P3221 SiO2(10-11) on I-42d CuBS2(103)
functional: ML-r²SCAN+rVV10 with HSE06 band edges
VBO (SiO2 relative to CuBS2): -3.38 eV

Zn(0001)/AlF3(10−10)
functional: ML-r²SCAN+rVV10 with HSE06 band edges
n-type barrier height: 1.89 eV

a-Co73Mo15B12 (at.%)
functional: ML-r²SCAN
remark: a learned potential made the glass; the modulus is about 15% above a fully relaxed glass's
modulus of elasticity: 173 GPa

monoclinic CuKTeS3 (001) (P21/m), from the bulk band edges
functional: ML-HSE
ionization potential: 4.73 eV

trigonal Zr2Si8Mo2Ru (P3m1)
functional: ML-r²SCAN
bulk modulus B: 179 GPa

monoclinic AgHgVO4 (C2/c)
functional: ML-r²SCANh
remark: without LO-TO splitting
highest-frequency Γ mode without LO–TO splitting: 886 cm-1

tetragonal KLi2PTe4 (I-42m)
functional: ML-HSE
predicted Eg: 0.92 eV

tetragonal Sr4LaBiTe4 (I4/m), neutral Te-site vacancy, under tellurium-rich conditions
functional: ML-r²SCAN+rVV10
E_f: 4.60 eV

melt-quenched amorphous Y2O3–MgO–Ga2O3 (38.8 mol% Y2O3, 56.1 mol% MgO, 5 mol% Ga2O3)
functional: an ML model of a learned potential
volumetric mass density: 4.36 g/cm^3

Nd2WO6 (Pmn21), W vacancy
functional: ML-r²SCAN with HSE06 band edges
remark: further charges may be stable; 4f levels left out
E(0/-) - E_VBM: 1.70 eV

tetragonal K2SrBiH (P4/mmm)
functional: ML-r²SCAN+rVV10
hole effective mass: 0.41 m₀

Rh3Be4 (Immm), (017) surface
functional: ML-RPBE
H adsorption energy (RPBE): -0.43 eV

melt-quenched amorphous Ge29Si20S51 (at.%)
functional: an ML model of a learned potential
volumetric mass density: 2.55 g/cm^3

cubic Sc3Zn3Ge3Os (P4332)
functional: ML-GGA-PBEsol
intrinsic resistivity at 300 K: 95 μΩ-cm

CuCl3 (2L)
functional: ML-r²SCAN+rVV10
remark: this method failed a lab check
energy per unit area required to separate the layers: 0.231 J m⁻²

BeZn4Se4Te (Imm2), (010) surface, from the bulk band edges
functional: ML-r²SCAN
ionization potential: 5.63 eV